A fitted model's guesses:

iridium(111)/W-terminated CuAl2-type ditungsten boride (001) interface by ML-r2SCAN+rVV10 (remark: this method failed a lab check) -> work of separation W_sep 6.35 J/m2
Zr3ScPt2MgAl2 [Amm2] by ML-r2SCAN meta-GGA -> bulk modulus B0 123 GPa
double-layer TaRhTe4 by ML-r2SCAN+rVV10 (remark: this method failed a lab check) -> ideal work of separation 0.356 J/m2
La3ZnSi2 [Cmcm], La and Zn on each other's sites, charge: 0 by ML-r2SCAN meta-GGA -> formation energy of a close antisite pair 2.67 eV
In(101) on HfGeO4(112) (scheelite structure) by ML-r2SCAN+rVV10 with HSE06 band edges -> ΦBn 2.71 eV
a-Si0.73P0.21Zr0.06O2.105 by ML-r2SCAN+rVV10 (remark: a learned potential made the glass) -> formation energy E_f -2.85 eV/atom
Ti2V3Tc4 [P-3m1], (10-11) surface by ML-r2SCAN meta-GGA -> surface energy γ 3.19 J/m2
Cs5SnP3 [P21/c], native phosphorus interstitial by ML-r2SCAN+rVV10 with HSE06 band edges (remark: further charges may be stable) -> (0/+) level relative to the valence band maximum 0.44 eV
KMg2O4H [R-3m] by ML-HSE06 hybrid DFT -> predicted band gap 5.19 eV
In3SeS4 [Cm], vacancy-mediated selenium self-diffusion, ion charge: 2, path: the easiest by ML-r2SCAN+rVV10 on a learned potential's paths -> migration energy barrier 1.05 eV
MnCr2VSe6 [P-31c] by ML-r2SCAN meta-GGA -> bulk modulus B0 67 GPa
La5Bi3Si [P63/mcm] by ML-r2SCAN meta-GGA -> formation energy from the elements -1.05 eV/atom
F-43m cadmium selenide (110) grown on P63mc zinc oxide (11-20), lattice match 2 by ML-r2SCAN+rVV10 with HSE06 band edges -> barrier height for holes going from the film to the substrate 1.07 eV
melt-quenched amorphous (Ta2O5)0.405(Y2O3)0.319(HfO2)0.207(SrO)0.069 by ML-r2SCAN meta-GGA (remark: a learned potential made the glass) -> DC dielectric constant 19.0
hafnium oxide [P21/c], tantalum atom occupying a hafnium lattice site by ML-r2SCAN meta-GGA (remark: further charges may be stable) -> (-/0) level relative to the valence band maximum 4.96 eV
CaAl12O19 [P63/mmc], O vacancy, in the growth that favours it most by ML-r2SCAN with HSE06 band edges (remark: further charges may be stable) -> formation energy with the Fermi level at midgap 0.73 eV
a-Al24H37W39 (2.292 g/cc) by ML-r2SCAN+rVV10 (remark: a learned potential made the glass) -> formation energy E_f 0.24 eV/atom
Cu3Ni(OH)6Cl2 [P-3m1] by ML-r2SCAN+rVV10 -> mh 5.7 m_0
calcium antimonide (11-20) [R-3c], from the bulk band edges by ML-r2SCAN meta-GGA -> valence band maximum below the vacuum level 3.53 eV
Sc2Ag6Ge5Se7S7 [Fdd2] by ML-r2SCAN+rVV10 -> bulk modulus B0 50.4 GPa
amorphous Si96Al4 oxynitride with 34% N by ML-r2SCAN+rVV10 (remark: a learned potential made the glass) -> Young's modulus 128 GPa
P42/mnm zinc fluoride (100)/Immm K2PtS2(001), lattice match 2 by ML-r2SCAN+rVV10 (remark: this method failed a lab check) -> work of separation W_sep 0.39 J/m2
Tl9Ga3CoNi5F30 [P4bm] by ML-r2SCAN+U -> predicted band gap 2.82 eV
Hf7Zr8WO32 [I-42m], T = 300 K by ML-r2SCAN meta-GGA -> κ_lat without phonon-isotope scattering 2.30 W/mK